Approximate values: calculated results with some random noise added.

Approximate r²SCAN charge-state transition level (2+/+) referenced to the VBM for As on Ga's site next to B on Ga's site in zinc-blende GaAs (F-43m): about -0.1 eV.
The charge-state transition level (6+/4+) referenced to the VBM obtained with approximate HSE for the (Al_Si–N_O) defect complex in zircon-type ZrSiO4 (remark: Al_Si–N_O(+6) has rearranged away from the named sites; Al_Si–N_O(+6) may not be converged; Al_Si–N_O(+4) has rearranged away from the named sites) is about 0.8 eV.
Question: For the (Pt_Si–Sn_Si) defect complex in diamond cubic silicon (Fd-3m, no. 227), what is the charge-state transition level (0/-) referenced to the VBM in approximate HSE? Answer: 0.7 eV.
Modelling the (N_O–N_O) defect complex in rhombohedral lanthanum aluminate (R-3c, no. 167) with approximate HSE, one finds that the charge-state transition level (2+/+) referenced to the VBM is about 2.85 eV.
The charge-state transition level (2+/0) referenced to the VBM for the (As_Si–As_Si) defect complex in 4H-silicon carbide (remark: a level of As_Si–As_Si(0) may be missing), according to approximate HSE, is about 3.1 eV.
